## Ba10 Bi1 Ga1 O9 in #86
ML-r²SCAN+rVV10 results
bulk elastic modulus: 60 GPa